# Surrogate-model predictions for known or invented materials

Rb10Si7PoH8 (No. 53) by ML-HSE06 -> estimated electronic band gap 2.5 eV
K3Sr5ThF17 (P1) by ML-HSE06 -> estimated electronic band gap 8.7 eV
antimony arsenide (No. 14) by ML-HSE06 -> estimated electronic band gap 0.2 eV
Sr5Nb4O15 (No. 164) by ML-DD-RSH-CAM with spin-orbit coupling -> estimated electronic band gap 5.3 eV
KLaCdSeO6 (P21/m) by ML-HSEsol -> estimated electronic band gap 3.5 eV
Bi12MoAs11Se35S (No. 1) by ML-HSE06 -> estimated electronic band gap 1.0 eV
RbLiCeSe3 (No. 11) by ML-HSE06 -> estimated electronic band gap 1.9 eV
Na4Sr4ZrTiO10 (P4) by ML-HSE06 -> estimated electronic band gap 4.9 eV
MgSnP (No. 12) by ML-HSE06 -> estimated electronic band gap 0.0 eV
LiNb8O10 (No. 141) by ML-HSE06 -> estimated electronic band gap 0.0 eV
Co2PtO3 (No. 131) by ML-HSE06 -> estimated electronic band gap 0.1 eV
C4H2KN3O (No. 14) by ML-HSE06 -> estimated electronic band gap 4.8 eV